Estimates for ideal, clean interfaces

- Au(111) coating on B-terminated MgB2(0001) (aluminium diboride structure): ML-predicted r²SCAN+rVV10 (remark: this method has passed no lab check, and failed one on pairs that react) interfacial cleavage energy 2.9 J/m^2
- Fd-3m ZrW2(110) on Fd-3m SrPd2(100): ML-predicted r²SCAN+rVV10 work of separation (WoS) 3.7 J/m^2
- R-3m RbTbSe2(0001) on P63/mmc MoSe2(0001): ML-predicted r²SCAN+rVV10 work of separation (WoS) 0.3 J/m^2
- La(001) coating on PdSi(111) (MnP structure): ML-predicted r²SCAN+rVV10 (remark: this method has passed no lab check, and failed one on pairs that react) interfacial cleavage energy 2.9 J/m^2
- Ga(010) coating on AlF3(01−12) (rhombohedral trifluoride structure): ML-predicted r²SCAN+rVV10 (remark: this method failed a lab check: a work of adhesion's change between two substrates) interfacial cleavage energy 0.3 J/m^2
- P6/mmm SrPd5(10-10) on Fm-3m ThGe(100): ML-predicted r²SCAN+rVV10 work of separation (WoS) 3.3 J/m^2
- P63/mmc Mg(0001) on P4/mmm MnPd(110): ML-predicted r²SCAN+rVV10 work of separation (WoS) 2.6 J/m^2
- Mo(110) coating on ReB2(10−10) (rhenium diboride structure): ML-predicted r²SCAN+rVV10 (remark: this method has passed no lab check, and failed one on pairs that react) interfacial cleavage energy 5.6 J/m^2
- ScSe(100)/ZnGeP2(110) stack: ML-predicted r²SCAN+rVV10 (remark: this method failed a lab check: work of separation) work of separation (WoS) 1.3 J/m^2
- Al(111)/FePt(001) stack: ML-predicted r²SCAN+rVV10 work of separation (WoS) 4.6 J/m^2
- Be(0001)/TaN(11-20) [P-62m] stack: ML-predicted r²SCAN+rVV10 work of separation (WoS) 2.5 J/m^2
- Ta(100)/LaInO3(100) stack: ML-predicted r²SCAN+rVV10 (remark: this method failed a lab check: work of separation) work of separation (WoS) 3.2 J/m^2
- F-43m BeTe(110) on Pnma SrSnO3(001): ML-predicted r²SCAN+rVV10 work of separation (WoS) 1.8 J/m^2
- Ca(111) coating on CoSi(110) (FeSi structure): ML-predicted r²SCAN+rVV10 (remark: this method has passed no lab check, and failed one on pairs that react) interfacial cleavage energy 2.5 J/m^2
- CrB4(001)/Be(10-11) stack: ML-predicted r²SCAN+rVV10 work of separation (WoS) 3.8 J/m^2
- Ta(100)/CuS(0001) stack: ML-predicted r²SCAN+rVV10 work of separation (WoS) 4.7 J/m^2